{"formula": "Al0.83Hf0.17O1.58 glass", "xc": "ML-r2SCAN with HSE06's shift", "remark": "a learned potential made the glass; this method failed a lab check", "estimated optical gap E_opt from Tauc extrapolation [eV]": 5.94}
{"formula": "BaPt2P2", "sg": "I4/mmm", "xc": "ML-r²SCAN", "bulk resistivity at room temperature [uOhm cm]": 38.3}